{"compound": "GaMnPd2", "space_group": "I4/mmm", "method": "ML-r²SCAN", "predicted energy gap [eV]": 0.0}
{"compound": "Sr(111) on LaPO4(010) (monazite structure)", "method": "ML-r2SCAN+rVV10", "remark": "this method failed a lab check", "work of separation [J/m²]": 0.7}
{"compound": "ZrTe3 deposited on In2AsP(001)", "method": "ML-r²SCAN", "interface energy E_int [J/m²]": 0.4}
{"compound": "ordered Rb1.5Li1.5B2O6", "space_group": "Pm-3m", "method": "ML-r2SCAN+rVV10", "predicted energy gap [eV]": 3.0}
{"compound": "Rh2CoMn", "space_group": "Fm-3m", "system": "(110) surface", "method": "ML-r²SCAN", "work function φ [eV]": 4.7}
{"compound": "ErNaS2", "space_group": "R-3m", "system": "Zr atom occupying an Er lattice site (Zr_Er), in the growth limit that most favours this defect", "method": "ML-r2SCAN with HSE06 band edges", "remark": "further charges may be stable", "defect formation energy with E_F halfway between the VBM and CBM [eV]": -0.6}
{"compound": "Mg2V2O7 (magnesium pyrovanadate)", "space_group": "P21/c", "method": "ML-HSE", "predicted energy gap [eV]": 4.8}
{"compound": "ScB2 deposited on diamond(110)", "method": "ML-r²SCAN", "interface energy E_int [J/m²]": 4.1}
{"compound": "ThPt2K2S4", "space_group": "P213", "system": "neutral Pt vacancy defect (Vac_Pt), Pt-rich", "method": "ML-r²SCAN", "defect formation enthalpy ΔH_f [eV]": 0.5}
{"compound": "amorphous Hf51Ba35Si14 oxynitride with 34% N", "method": "ML-r²SCAN", "remark": "a learned potential made the glass", "static dielectric constant": 16}
{"compound": "Sn3Pt (021) surface", "space_group": "Cmcm", "method": "ML-RPBE", "CO adsorption energy (RPBE) [eV]": -0.3}
{"compound": "MnGe2O6", "space_group": "C2/c", "system": "Mn_Ge–Ge_Mn double antisite, charge: 0", "method": "ML-r2SCAN+U", "defect formation energy E_form of a closely spaced antisite pair [eV]": 1.7}
{"compound": "Fe2Mg2BaS6", "space_group": "I4/mmm", "method": "ML-r2SCAN+U", "electron effective mass [mₑ]": 5}
{"compound": "FeAlNa6F16", "space_group": "P1", "method": "ML-HSE", "predicted energy gap [eV]": 2.7}
{"compound": "BeS(110) on a GaPO4(0001) substrate", "method": "ML-r2SCAN+rVV10 with HSE06 band edges", "VBM of the film relative to the substrate [eV]": 2.2}
{"compound": "Mg2BiO4 (210) surface", "space_group": "P2221", "system": "from the bulk band edges", "method": "ML-r²SCAN", "E_vac − E_VBM [eV]": 5.4}
{"compound": "YNbO4 (yttrium orthoniobate)", "space_group": "C2/m", "method": "ML-HSE", "ε_s": 15}
{"compound": "CuCr8(BiF4)7F4", "space_group": "P1", "method": "ML-r²SCAN", "predicted energy gap [eV]": 0.7}
{"compound": "Li2Th8Ge5N18", "space_group": "I4/mmm", "method": "ML-HSE", "predicted energy gap [eV]": 2.6}
{"compound": "Pmmn Cu3Al(100) on P6/mmm SrAg5(0001)", "method": "ML-r2SCAN+rVV10", "remark": "this method failed a lab check", "work of separation [J/m²]": 2.4}
{"compound": "CrAlLaO6", "space_group": "P42nm", "method": "ML-r²SCAN", "electron effective mass [mₑ]": 4}
{"compound": "KZrS2F", "space_group": "P21/m", "method": "ML-r²SCAN", "hole mass [mₑ]": 1.0}
{"compound": "TiN(100)/Xe(111) interface", "method": "ML-r2SCAN+rVV10", "remark": "this method failed a lab check", "work of separation [J/m²]": 0.2}
{"compound": "Ta2Sr2P2O", "space_group": "C2/m", "method": "ML-r²SCAN", "bulk modulus [GPa]": 86}